formula  case  method  remark  result
fcc rhodium  dilute limit of Cu doping  ML-DFT-r2SCAN  -  solution energy relative to the elemental solute 0.30 eV
PbO-TiO2 glass (44 mol% TiO2, balance PbO)  -  ML-r2SCAN with HSE06's shift  a learned potential made the glass; this method failed a lab check  estimated optical band gap E_g from the Tauc plot 3.41 eV